Surrogate-model predictions for materials that may not exist (not first-principles results):

| Compound | Functional | VBO (AlWO4 relative to InGaP2) [eV] |
|---|---|---|
| C2/m AlWO4(20-1) on P-4m2 InGaP2(100) [zincblende (110)] | ML-r²SCAN+rVV10 with HSE06 band edges | -1.28 |